{"formula": "MgTe/Zn₀.₀₆₂₅Cd₀.₈₁₂₅Mg₀.₁₂₅Te, (110) orientation, at the in-plane lattice constant of InSb", "xc": "ML-HSE06 + SOC", "remark": "this method failed a lab check", "electron barrier from the first layer into the second [eV]": -0.84}
{"formula": "GaAs/In0.5Ga0.5As on GaAs(110)", "xc": "ML-HSE06 + SOC", "remark": "this method failed a lab check", "electron barrier from the first layer into the second [eV]": -0.28}
{"formula": "SiGe (Ge content 9.375%)/Si₀.₀₆₂₅Ge₀.₈₄₃₇₅Sn₀.₀₉₃₇₅, (110) orientation, at the in-plane lattice constant of Si₀.₇₅Ge₀.₂₅", "xc": "ML-HSE06 + SOC", "remark": "this method failed a lab check", "electron barrier from the first layer into the second [eV]": 0.06}
{"formula": "ZnSe/InAlAs (In content 56.25%), (110) orientation, at the in-plane lattice constant of InP", "xc": "ML-HSE06 + SOC", "remark": "this method failed a lab check", "electron barrier from the first layer into the second [eV]": 0.12}